# Surrogate-model predictions for real and hypothetical materials (not calculations)

BiSbO3 (P63cm), O vacancy (V_O) / ML-r²SCAN with HSE06 band edges (remark: further charges may be stable) / transition level above valence band (+1/0) 1.85 eV
C6H5N5 (P-1), C on H's site / ML-DD-RSH-CAM (remark: further charges may be stable) / transition level above valence band (+1/0) 2.43 eV